# Properties predicted by machine learning for real and hypothetical materials

| Compound | Space group | Method | Static dielectric constant κ |
|---|---|---|---|
| Tc(MoO4)2 | #12 | ML-r2SCAN+U+rVV10 and HSE06 | 9.8 |
| benitoite-type BaTiGe3O9 | - | ML-r²SCAN | 12.5 |
| LiCaP | #194 | ML-r²SCAN | 19.7 |
| C4H4ScN4O6 | #53 | ML-r2SCAN+rVV10 and HSE06 | 4.88 |
| BiNbO4 | C2/m | ML-r²SCAN | 40.0 |
| BaTm2ZnO5 | Pnma | ML-r²SCAN | 18.3 |
| Cu6ThO8 | #225 | ML-r²SCAN | 11.3 |
| ZrGeS2O10 | #156 | ML-r2SCAN+U+rVV10 and HSE06 | 8.7 |
| Sr15Cu6H12N16 | #42 | ML-r²SCAN | 17.2 |
| Ca4N2Se | #63 | ML-r²SCAN | 20.7 |
| SrPdF6 | #22 | ML-r²SCAN | 5.84 |
| CaBe2P2 | #164 | ML-r²SCAN | 13.6 |
| Sr3MoO6 | #14 | ML-r2SCANh | 24.8 |
| Sr2UO4 | #55 | ML-r2SCAN+U and HSE06 | 13.7 |
| Mg2SrAl2P4 | #12 | ML-r2SCAN and r2SCAN+rVV10 | 15.4 |
| NaLa5Te8 | P6/m | ML-r2SCANh | 18.8 |
| Mg3TiHg3Se8 | P21/c | ML-r2SCAN and r2SCAN+rVV10 | 21.6 |
| ordered Mg0.25Cd0.75Po | #38 | ML-r2SCAN and r2SCAN+rVV10 | 12.5 |
| NiBaAs4O12 | C2/c | ML-r2SCAN+U and HSE06 | 8.1 |
| Y2LuVO6 | #14 | ML-r2SCAN+U and HSE06 | 19.8 |
| Ba3AlBO6 | #167 | ML-PBEsol+U | 15.0 |
| Nd4TiSn3O14 | R-3m | ML-r2SCAN and r2SCAN+rVV10 | 23.9 |
| ordered Cs0.5Rb0.5PSO2 | #5 | ML-r²SCAN | 5.65 |
| Ba2PtIrO6 | #12 | ML-r2SCAN and HSE06 | 16.8 |